In place of calculations or measurements, all entries below give a machine-learned model's estimate of what the named method would yield. Some random noise has been added.

In this work, the dopant segregation energy (positive if the dopant prefers the semiconductor interior to every interface site) for the Nb3Ge (A15)/Si (100) interface with a single zinc interstitial (remark: an idealized interface) at the ML-r²SCAN level is -2.61 eV.
The dopant segregation energy obtained with ML-r²SCAN for substitutional aluminum on the Si site located at the Si (100)/RhGe boundary (remark: an idealized interface) is -1.9 eV.
Note that the ML-r²SCAN solute segregation energy (energy with the dopant at its preferred interface site less that with it in the semiconductor) for an interstitial lithium atom at the interface of Si (110) with an overlayer of ScAg (remark: an idealized interface) is -0.11 eV.
The dopant segregation energy (best interface site relative to the semiconductor interior, negative if the interface is preferred) for zinc occupying one Si site where HfIr3 meets Si (111) (remark: an idealized interface), according to ML-r²SCAN, is -1.7 eV.
This section concerns palladium at an interstitial site where Tl meets Ge (100) (remark: an idealized interface), whose segregation energy (dopant energy at the best interface site minus that inside the semiconductor) in ML-r²SCAN is about -2.0 eV.
For the Mo3Ge (A15)/Ge (111) heterointerface hosting a single tungsten interstitial (remark: an idealized interface), the ML-r²SCAN interfacial segregation energy (energy at the preferred interface site, taking the semiconductor interior as zero) is -3.38 eV.
ML-r²SCAN puts the minimum segregation energy (interface minus semiconductor interior, at the most favourable site) for substitutional zinc placed at the HfMo2-on-Si (110) interface (remark: an idealized interface) at -2.5 eV.
Within ML-r²SCAN, the minimum segregation energy (interface minus semiconductor interior, at the most favourable site) for the Hf2Cu/Si (110) interface with an interstitial fluorine atom (remark: an idealized interface) comes to -1.9 eV.
The predicted dopant segregation energy for one zinc atom in place of a host Si atom where Hf5Ge3 (Mn5Si3 type) meets Si (100) (remark: an idealized interface), using ML-r²SCAN, is -1.9 eV.
